Estimates, from a fitted model

Columns: ML-estimated enthalpy of formation from the elements [eV/atom]; ML-estimated volume per atom V₀ [Å³]
K2CuCl4 = -1.65, 27
PF3 = -2.43, 17.5
YPd = -0.86, 22
Rb2Ti4O9 (rubidium tetratitanate) = -3.10, 13.7
In3Au2 = -0.25, 22
GaB6 = 0.02, 8.8
Na2CdRe2O9 = -1.78, 15.0
LuO2 = -3.35, 12.1